Estimates, from a fitted model

For each compound: ML-estimated energy gap [eV]; ML-estimated volume per atom V₀ [Å³]; ML-estimated highest optical phonon frequency [wavenumbers]
AgLaS<sub>3</sub> is 1.84, 22.0, 360
Si0.02Ge0.98 is 0.74, 22.7, 358
Ca<sub>0.87</sub>Cd<sub>0.13</sub>O is 5.38, 13.76, 454
Li<sub>3</sub>Sc<sub>2</sub>Zn<sub>4</sub>ReO<sub>12</sub> is 2.85, 10.83, 770
C(IO3)2 is 3.53, 14.73, 1472
Cs0.99Rb0.01GaS2 is 3.94, 29.7, 409
RbAu<sub>0.94</sub>Sr<sub>0.06</sub>F<sub>4</sub> is 3.45, 18.81, 568
WSe<sub>3</sub> is 1.02, 23.1, 318